| compound | functional | remark | interfacial work of separation [J/m²] |
|---|---|---|---|
| ScNi2(110)/ZnO(10-10) | ML-r2SCAN+rVV10 | this method failed a lab check | 2.79 |